Surrogate-model predictions

{"compound": "MgAl2O4 (111)/CaGe2O5 (100) stack", "method": "ML-predicted r2SCAN+rVV10", "work of separation [J/m2]": 2}
{"compound": "Ce (001)/Pd-terminated PdCoO2 (0001)", "method": "ML-predicted r2SCAN+rVV10", "remark": "this method has passed no lab check, and failed one on pairs that react", "work of separation [J/m2]": 4.87}
{"compound": "InF3 (01-12)/MnF2 (101) stack", "method": "ML-predicted r2SCAN+rVV10", "work of separation [J/m2]": 1.27}
{"compound": "Pmmn Ag3Sn(100) on I41/amd BaCu2O2(100)", "method": "ML-predicted r2SCAN+rVV10", "remark": "this method failed a lab check: work of separation", "work of separation [J/m2]": 0.99}